Estimates for ideal, clean interfaces

| formula | functional | remark | W_sep [J/m²] |
|---|---|---|---|
| TiO (001) (C2/m)/HfZrO4 (10-2) (P2_1) [ferroelectric hafnia (210)] | ML-r²SCAN+rVV10 | this method failed a lab check: work of separation | 2.3 |
| 4H-structured SiC (11−20) with a TiN (001) overlayer | ML-r²SCAN+rVV10 | this method failed its lab check | 2.1 |
| Cu (100) (Fm-3m)/Si (100) (Fd-3m) | ML-r²SCAN+rVV10 | this method failed a lab check: work of separation | 2.6 |
| Mo (110) (Im-3m)/TiH2 (112) (I4/mmm) | ML-r²SCAN+rVV10 | - | 3.2 |
| SrO (100) (Fm-3m)/ZnV2O6 (10-1) (C2/m) | ML-r²SCAN+rVV10 | - | 0.6 |
| Fm-3m Ag(111) on P21/c MoO2(010) | ML-r²SCAN+rVV10 | - | 0.8 |
| TaB (010) (Cmcm)/PrHg (110) (Pm-3m) | ML-r²SCAN+rVV10 | - | 3.2 |
| Cmcm BaPd(010) on Fm-3m Ni(110) | ML-r²SCAN+rVV10 | - | 2 |